ML estimates for materials that may not exist (not simulated directly)

Calculations on crystalline InNb on amorphous Al2O3 with 2 O/nm² between them with ML-r²SCAN (remark: a learned potential made the glass; this method failed a lab check) yield an effective work function of 4.23 eV.
With ML-r²SCAN, we obtain for the Al_Ni–Ni_Al double antisite in NiFe₂AlY₃GeS₁₁ [P1, No. 1] (charge: 0) an energy to exchange two nearby atoms of 0.85 eV.
Calculations on Si₂₅Ge₂₂Te₁₉S₁₉Sb₁₅ glass with ML-HSE06 (remark: a learned potential made the glass) yield a predicted gap without tail states of 1.59 eV.
With ML-r²SCAN, we obtain for a (101̄0)-oriented RhScBa₃O₆ surface [R3̄c, No. 167] (from the bulk band edges) an ionization potential of 2.79 eV.
With ML-r²SCAN+rVV10, we obtain for TiCoTlTe₃ [P2₁/m, No. 11] a hole mass of 1.05 m_e.
Calculations on AgPt₇ [Fm3̄m, No. 225] with ML-r²SCAN yield a bulk modulus of 249 GPa.
With ML-HSE06, we obtain for AsB₃Se₆ [P1̄, No. 2] a predicted band gap of 2.42 eV.
Calculations on a (0001)-oriented Ni₂Cu₄Sm₃ surface [P6̄2m, No. 189] with ML-RPBE yield an adsorption energy of H by RPBE of -0.61 eV.
With ML-HSE06, we obtain for Zn₅Ti₃Sr₃O₁₄ [P1, No. 1] an electronic permittivity of 3.50.
With ML-r²SCAN+U, we obtain for La2FeO6 [P1] a formation energy of -2.51 eV/atom.
With ML-r²SCAN+rVV10 with HSE06 band edges, we obtain for the CuPd (110)–TeO₂ (101) (paratellurite structure) interface an electron barrier of 1.72 eV.
With ML-HSE06, we obtain for Al on N's site in Al7BN8 [Cm] (remark: further charges may be stable) a transition level above valence band (0/-1) of 4.09 eV.
Calculations on the Ni_Ti–Ti_Ni double antisite in Ni₂Ti [I4/mmm, No. 139] (charge: 0) with ML-r²SCAN yield an energy to exchange two nearby atoms of 1.54 eV.
Calculations on Pt₂Pd₂FeInMn₂O₁₃ [Pnma, No. 62] with ML-r²SCAN+U yield a bulk modulus of 200 GPa.
Calculations on cubic Th₃P₄ (100) covered by trigonal La₂O₃ (0001) with ML-r²SCAN+rVV10 with HSE06 band edges yield a valence offset (film less substrate) of -2.93 eV.
With ML-r²SCAN+U+rVV10, we obtain for Tl2Mn(SO4)2·6H2O [P21/c] a predicted band gap of 3.99 eV.
With ML-r²SCAN+rVV10, we obtain for ZnAl3SnAs5 [Pbam] a mean lattice thermal conductivity with one isotope of each element at 300 K by the Boltzmann equation in r2SCAN of 19.1 W/(m K).
With ML-r²SCAN+rVV10, we obtain for NiP₃Pt₁₂O₃₂ [P4₂/mcm, No. 132] (remark: without LO-TO splitting) a highest zone-center phonon of 862 cm-1.
Calculations on tungsten containing dissolved thallium at 800 kelvin with ML-r²SCAN yield a free energy of segregation to grain boundaries of -1.86 eV.
Calculations on a (101)-oriented Al₈Fe₄Lu surface [I4/mmm, No. 139] with ML-r²SCAN yield a work function of 4.08 eV.
Calculations on the a-HfO₂/crystalline Pt₃Tc interface with ML-r²SCAN (remark: a learned potential made the glass) yield a unrelaxed work of separation of 1.82 J/m².
Calculations on Pnma Sr3GeO(100) on Fm-3m NaI(110) with ML-r²SCAN+rVV10 with HSE06 band edges yield a valence offset (film less substrate) of 4.04 eV.
With ML-r²SCAN, we obtain for a (001)-oriented CoFe surface [Pmma, No. 51] a work function of 4.78 eV.
Calculations on NiGa₂O₄ (nickel gallate) [P4̄, No. 81] with ML-r²SCAN+U yield an electron effective mass of 0.32 m_e.
With ML-r²SCAN+rVV10 with HSE06 band edges, we obtain for the CuAu (101)–ThO₂ (111) (fluorite structure) interface an electron barrier of 2.87 eV.
With ML-HSE06, we obtain for a (010)-oriented CrLaSe₂₂S₅ surface [C2/c, No. 15] (from the bulk band edges) an ionization potential of 5.99 eV.
Calculations on BiBa₂SbSe₅ [Pmm2, No. 25] with ML-HSE06 yield a predicted band gap of 1.02 eV.
Calculations on Mn₃Te₂F₄ [P2₁/c, No. 14] with ML-r²SCAN+rVV10 yield a shear modulus of 20.6 GPa.
Calculations on AlMgLiH₆ [R3, No. 146] with ML-HSE06 yield a predicted band gap of 4.44 eV.
Calculations on Nb₄C₃S [P6₃/mmc, No. 194] with ML-PBEsol yield a shear modulus of 156 GPa.
With ML-r²SCAN, we obtain for Ga₃Y₂Si [Pmm2, No. 25] a bulk modulus of 88 GPa.
Calculations on Zr₀.₉₅Al₀.₀₅O₁.₃₂N₀.₄₄ glass with ML-r²SCAN+rVV10 (remark: a learned potential made the glass) yield a density of 5.48 g/cm³.